Compound & Method & Remark & Predicted Tauc bandgap E$_{g}$ [eV] \\
\hline
amorphous Hf68Si12Mo11La9 oxide & ML-r2SCAN with HSE06's shift & a learned potential made the glass; this method failed a lab check & 4.15 \\